Estimated by a model fitted to DFT

Q: What does ML-predicted r2SCAN+rVV10 give for P-AuBr (001) on top of triclinic HfZrO₄ (101) [baddeleyite (-101)]?
A: The work of separation per unit area is 0.3 J m-2.

Task: estimate the ML-predicted r2SCAN+rVV10 result for R-3m Sb(0001) on I4/mcm Fe2B(001).
Answer: work of separation per unit area 2 J m-2

Task: estimate the ML-predicted r2SCAN+rVV10 result for Ir (111) on a Sr-terminated SrHfO₃ (101) (orthorhombic perovskite type) substrate (remark: this method failed a lab check: a work of adhesion's change between two substrates).
Answer: interface separation energy 1.1 J m-2

Q: What does ML-predicted r2SCAN+rVV10 give for cubic TiN (100) on top of β′-NbRu (110)?
A: The work of separation per unit area is 3.1 J m-2.

Q: What does ML-predicted r2SCAN+rVV10 give for C15 YPt₂ (100) on top of D03 Fe₃Si (100)?
A: The work of separation per unit area is 4.1 J m-2.

Q: What does ML-predicted r2SCAN+rVV10 give for hexagonal Tc (101̄0) on top of trigonal HfTe₂ (0001)?
A: The work of separation per unit area is 1.4 J m-2.

Q: What does ML-predicted r2SCAN+rVV10 give for fcc Pt (111) on top of orthorhombic Cu₂GeTe₃ (101)?
A: The work of separation per unit area is 2.2 J m-2.

Task: estimate the ML-predicted r2SCAN+rVV10 result for hexagonal Sr (101̄0) on top of cubic InAs (111)A (remark: this method failed a lab check: work of separation).
Answer: work of separation per unit area 1.9 J m-2

Q: What does ML-predicted r2SCAN+rVV10 give for Pnma ZrGe(110) on Fm-3m ScAs(100)?
A: The work of separation per unit area is 1.3 J m-2.

Task: estimate the ML-predicted r2SCAN+rVV10 result for Ir (111) on a MgO (110) (rock salt type) substrate (remark: this method failed a lab check: a work of adhesion's change between two substrates).
Answer: interface separation energy 2.2 J m-2

Task: estimate the ML-predicted r2SCAN+rVV10 result for P63/mmc WS2(0001) on Fd-3m C(111).
Answer: work of separation per unit area 0.8 J m-2

Task: estimate the ML-predicted r2SCAN+rVV10 result for cubic ScPd₃ (100) on top of rutile IrO₂ (100).
Answer: work of separation per unit area 3.9 J m-2

Task: estimate the ML-predicted r2SCAN+rVV10 result for monoclinic NbAs₂ (001) on top of tetragonal NbTe₄ (111).
Answer: work of separation per unit area 2 J m-2

Task: estimate the ML-predicted r2SCAN+rVV10 result for orthorhombic ZrSi (010) on top of cubic ThN (100).
Answer: work of separation per unit area 2.1 J m-2

Task: estimate the ML-predicted r2SCAN+rVV10 result for CsCl-type PrCd (111) on top of orthorhombic BaTiO₃ (100) (remark: this method failed a lab check: work of separation).
Answer: work of separation per unit area 2.3 J m-2

Q: What does ML-predicted r2SCAN+rVV10 give for La (001) on a SnO2-terminated BaSnO₃ (001) (cubic perovskite type) substrate (remark: this method failed a lab check: a work of adhesion's change between two substrates)?
A: The interface separation energy is 2.7 J m-2.

Task: estimate the ML-predicted r2SCAN+rVV10 result for cubic ZrN (100) on top of cubic ScAuSn (100) (remark: this method failed a lab check: work of separation).
Answer: work of separation per unit area 1.6 J m-2

Task: estimate the ML-predicted r2SCAN+rVV10 result for bcc V (110) on top of tetragonal TiAl (001).
Answer: work of separation per unit area 4.6 J m-2

Q: What does ML-predicted r2SCAN+rVV10 give for Ir (111) on a SrO-terminated SrTiO₃ (001) (cubic perovskite type) substrate (remark: this method failed a lab check: a work of adhesion's change between two substrates)?
A: The interface separation energy is 1 J m-2.

Task: estimate the ML-predicted r2SCAN+rVV10 result for hexagonal Y₅Ge₃ (0001) on top of hexagonal YCu₅ (0001).
Answer: work of separation per unit area 2.7 J m-2

Q: What does ML-predicted r2SCAN+rVV10 give for trigonal MgBr₂ (0001) on top of tetragonal BiOI (001)?
A: The work of separation per unit area is 0.2 J m-2.

Task: estimate the ML-predicted r2SCAN+rVV10 result for TiSi₂ (010) (Cmcm) on top of orthorhombic Ta₃I₇ (001) (remark: this method failed a lab check: work of separation).
Answer: work of separation per unit area 0.8 J m-2

Q: What does ML-predicted r2SCAN+rVV10 give for R-3m Y2C(10-14) on I4/mmm MoSi2(001)?
A: The work of separation per unit area is 3.1 J m-2.

Q: What does ML-predicted r2SCAN+rVV10 give for R-3c Zr3O(0001) on P-3m1 BaMg2Sb2(0001) (remark: this method failed a lab check: work of separation)?
A: The work of separation per unit area is 1.7 J m-2.